Machine-learning estimates, not calculations

β-Ga2O3, substitutional Mo on the Ga site in the first coordination shell of Mg on the Ga sublattice; ML-HSE06; binding energy for Mg_Ga(-1) + Mo_Ga(+3) → Mg_Ga–Mo_Ga(+2): 1.25 eV
bixbyite In2O3, nearest-neighbor pair of a nitrogen interstitial and arsenic in place of one indium atom; ML-predicted HSE06; complex binding energy, As_In(+2) + N_i(+1) → As_In–N_i(+3): 0.03 eV